A machine-learned model estimated all of the following values to approximate the stated functional; they are not calculations or measurements. Some random noise has been added.

Question: For the Sc(0001)/sinoite-type Si2N2O(110) boundary decorated with 7.9 atoms of Zr per square nanometre (remark: not checked against measurements), what is the relaxed interfacial work of separation in ML-estimated r²SCAN? Answer: 2.4 J m⁻².
For Ag(001) bonded to rutile-type SnO2(110) with 9.3e14 F atoms per square centimetre in between (remark: this method failed a lab check: a work of adhesion's change between two substrates), the work of separation after relaxation at the ML-estimated r2SCAN+rVV10 level of theory is 2.0 J m⁻².
The ML-estimated HSE06 functional places the trapping energy (energy released when the neutral cluster binds one more neutral interstitial) for the complex formed when an extra Pt atom between lattice sites joins a vacancy decorated with three Te on adjacent substitutional sites in diamond-cubic germanium at 1.5 eV.
Within ML-estimated r²SCAN, the segregation energy (negative when the best interface site is more stable than a site inside the semiconductor) for the C interstitial at the interface that Ge(111) forms with Nb3Ge (A15) (remark: an idealized interface) comes to about -3.7 eV.
For an interstitial Zr atom held at a vacancy with two B on neighbouring lattice sites in diamond-cubic Ge (Fd3̄m) (remark: all defects neutral), the ML-estimated HSE06 incremental interstitial binding energy is about 4.37 eV.
In this work, the Eb (neutral defects, > 0 is attractive) for a substitutional indium impurity at the gallium site adjacent to a palladium interstitial (In_Ga–Pd_i) in zincblende gallium(III) arsenide at the ML-estimated HSE06 level is 0.9 eV.
Estimated binding energy (positive if they attract) (between neutral defects) for a pair made of Na in an interstitial position and C in an interstitial position (Na_i–C_i) in silicon-I (ML-estimated HSE06): 1.2 eV.
Based on ML-estimated HSE06, the E_bind for neutral pair from neutral constituents (energy released on pairing) for a complex of selenium on a lattice site and molybdenum in an interstitial position in elemental silicon-I is estimated at 0.92 eV.
Using ML-estimated r²SCAN, we find that the minimum segregation energy (interface minus semiconductor interior, at the most favourable site) for the Se_Si substitutional defect placed at the ScRu-on-Si(111) interface (remark: an idealized interface) is -2.02 eV.
